Approximate values: calculated results with some random noise added.

Modelling C on Al's site next to interstitial O in alpha-Al2O3 (R-3c) with approximate r2SCAN, one finds that the (+2/+1) level relative to the valence band maximum is 0.9 eV.
The approximate r2SCAN+rVV10 with HSE06 band edges value of the conduction band offset (YOBr relative to CF) for YOBr on CF is about 2.1 eV.
We report the approximate r2SCAN+rVV10 W$_{sep}$ for Pm-3m CsAu(110) on P63mc CdS(11-20) as about 0.70 J/m².
Within the approximate r2SCAN+rVV10 approximation, the W$_{sep}$ for F-43m BP(100) on Ia-3 Lu2O3(100) takes the value about 1.79 J/m².
